Estimates, from a fitted model

compound | ML-estimated atomic volume [Å³/atom]
BrInOSe | 24.2
O₅VW | 13.59
Al₄₃Ni₆Ta₄ | 15.80
Al₃O₉Sr₃Tm | 14.09
P2₁/c CsF₅Hf | 17.35
Gd₃NbO₄Te₃ | 20.1
Ba₄Br₅Fe₂H₄ | 24.1
Ba₃C₃O₃Rh | 19.58
C₂Co₄La₃ | 17.58
F₂NaRb | 17.37
As₃Ba₉O₂₄Ti₃Yb | 15.58
HPdCl3 | 21.0
AgMn₁₃ | 13.41
CdCoLa₄ | 29.8
ErCu2Si2 | 15.49
K3BAs2 | 31.4
CNb₂Te | 16.26
EuSb4H6C6 | 16.66
Fe₀.₉₇Cu₀.₀₃ | 11.82
P-31c KAgC2O2 | 16.42
Ga₂O₇Rb₂Sc₂ | 14.65
Cl₉N₂Pr₅ | 24.2
Nd6Sm2Ti4S3O17 | 14.87
TmTaO₄ (thulium tantalate) | 12.04
CdClCs₄O₁₅V₅ | 19.21
Ba₆Fe₃Ge₁₀ | 26.2
EuLa₂S₅Sn | 24.8
C₈F₄I₆La | 25.0
K2H10Se5S | 19.03
YIn2BrO4 | 15.74
As₂CuEu₂Mn₂O₂ | 16.89
R3̄m CILa₂ | 26.9